Learned estimates of DFT results (not simulated directly).

[ML-hybrid DFT (HSE06)] rhombohedral Cd2GeCl6 in R-3m, No. 166: estimated band gap = 3.8 eV
[ML-DFT (r2SCAN)] ZnSiWO6 in P42nm, (110) surface: ionization potential = 7.8 eV
[ML-r2SCAN+U] triclinic Na2Co(SeO4)2·2H2O in P-1, No. 2 (remark: without LO-TO splitting): top optical phonon = 3504 cm⁻¹
[ML-r2SCAN with HSE06 band edges] cubic RuNbSb in F-43m, No. 216, germanium dopant on an antimony site (Ge_Sb) (remark: further charges may be stable): transition level above valence band (0/-1) = 0.0 eV
[ML-DFT (r2SCAN)] orthorhombic SnNiEr5Te2 in Cmcm, No. 63: shear modulus = 35 GPa
[ML-HSEsol] trigonal Cu3Ga3Sb4Te3Se9 in P3, No. 143 (remark: without LO-TO splitting): top optical phonon = 268 cm⁻¹
[ML-r2SCAN+rVV10] ZrSiO4 (101)–AgMg (110) interface (remark: this method failed a lab check): work of separation = 1.3 J/m²
[ML-DFT (r2SCAN)] solid solution of manganese in molybdenum at a temperature of 600 K: free energy of segregation to grain boundaries = -0.4 eV
[ML-r2SCAN+rVV10] WSe2 (0001) on top of ferroelectric orthorhombic HfO2 (100) (remark: this method failed a lab check): work of separation = 0.4 J/m²
[ML-RPBE] orthorhombic Co14NbTa in Immm, No. 71, (105) surface plane: adsorption energy of H by RPBE = -0.6 eV
[ML-DFT (r2SCAN)] Rh2P/Si (111): interface energy = 0.0 J/m²
[ML-r2SCAN+rVV10 with HSE06 band edges] monoclinic Ba2GeTe2Se2 in P21/m, No. 11, iron dopant on a germanium site (Fe_Ge) (remark: further charges may be stable): transition level above valence band (0/-1) = 0.5 eV
[ML-r2SCAN+rVV10] amorphous Si53B31C9N7 at 2.080 g/cm³ (remark: a learned potential made the glass): formation energy = 0.2 eV/atom
[ML-DFT (r2SCAN)] Pa2AlC in P63/mmc, (10-11) surface: work function = 3.1 eV
[ML-r2SCAN+rVV10] monolayer Bi2Se3 on Rh(100): unrelaxed work of separation = 3.7 J/m²
[ML-DFT (r2SCAN)] ScTi3N4 in Cmmm, neutral N vacancy, N-rich: defect formation energy = 3.4 eV